## Pm3̄m PrCd (110)/Pna2₁ cadmium diphosphide (100) stack
ML-r2SCAN+rVV10 results
shortest distance across: 2.74 Å

## I4̄2m copper cadmium tin sulfide (001)/Fddd titanium disilicide (111) stack
ML-r2SCAN+rVV10 results
shortest distance across: 2.24 Å

## Fm3̄m yttrium nitride (100)/I4̄2d silver gallium sulfide (110) stack, lattice match 4
ML-r2SCAN+rVV10 results
shortest distance across: 1.94 Å

## Cmce gallium (100)/Fm3̄m lead sulfide (110) stack
ML-r2SCAN+rVV10 results
shortest distance across: 2.40 Å

## Fm3̄m copper (100)/P6₃/mmc Ru₂B₃ (101̄1) stack
ML-r2SCAN+rVV10 results
shortest distance across: 2.05 Å

## Pm-3m YZn(111) on Fm-3m TaN(100)
ML-r2SCAN+rVV10 results
shortest distance across: 2.19 Å

## P6̄2m Pt₂Ge (101̄0)/Fd3̄m silicon (100) stack, lattice match 2
ML-r2SCAN+rVV10 results
shortest distance across: 2.27 Å

## P2₁ HZO (001) [ferroelectric hafnia (100)]/P4̄m2 HgCdTe₂ (100) [zincblende (110)] stack
ML-r2SCAN+rVV10 results
shortest distance across: 2.36 Å

## Fm3̄m cobalt disilicide (111)/P3̄m1 barium magnesium niobate (011̄1) stack
ML-r2SCAN+rVV10 results
shortest distance across: 1.71 Å

## P3̄m1 silicon ditelluride (101̄0)/R3̄m PdCoO₂ (011̄5) stack
ML-r2SCAN+rVV10 results
shortest distance across: 2.07 Å

## I4/mcm potassium azide (001)/C2/c calcium dialuminate (110) stack
ML-r2SCAN+rVV10 results
shortest distance across: 1.96 Å

## Fm3̄m strontium telluride (100)/Pnnm chromium tetraboride (101) stack
ML-r2SCAN+rVV10 results
shortest distance across: 2.51 Å

## I4/m Ti4O5(001) on Pm-3m MgAu(110)
ML-r2SCAN+rVV10 results
shortest distance across: 2.45 Å

## P63mc MgTe(10-10) on P-3m1 BaMg2P2(0001)
ML-r2SCAN+rVV10 results
shortest distance across: 2.57 Å

## R3̄m RbLaO₂ (101̄1)/P4₂/mnm tin dioxide (100) stack, lattice match 2
ML-r2SCAN+rVV10 results
shortest distance across: 2.34 Å

## Pm-3m Ni3Si(111) on F-43m BeSe(110)
ML-r2SCAN+rVV10 results
shortest distance across: 2.16 Å

## P3̄m1 magnesium chloride (0001)/Pnma sodium magnesium fluoride (010) stack
ML-r2SCAN+rVV10 results
shortest distance across: 2.94 Å

## Fm3̄m ceria (111)/Fm3̄m tantalum nitride (100) stack
ML-r2SCAN+rVV10 results
shortest distance across: 1.95 Å

## F4̄3m lithium zinc phosphide (110)/Fm3̄m aluminum (111) stack
ML-r2SCAN+rVV10 results
shortest distance across: 2.44 Å

## Fddd silver sulfate (011)/Fm3̄m cesium fluoride (110) stack
ML-r2SCAN+rVV10 results
shortest distance across: 2.24 Å

## Im3̄m cesium (110)/I4̄ Cu₂ZnGeTe₄ (100) stack, lattice match 2
ML-r2SCAN+rVV10 results
shortest distance across: 3.39 Å

## P4/nmm lanthanum oxyfluoride (100)/I4̄ zinc aluminum telluride (100) stack
ML-r2SCAN+rVV10 results
shortest distance across: 3.35 Å

## R-3m Bi(01-12) on Fm-3m Cu(111), fit 3
ML-r2SCAN+rVV10 results
shortest distance across: 2.67 Å

## Pmn21 WTe2(001) on Pm-3m Ca3SnO(110)
ML-r2SCAN+rVV10 results
shortest distance across: 3.00 Å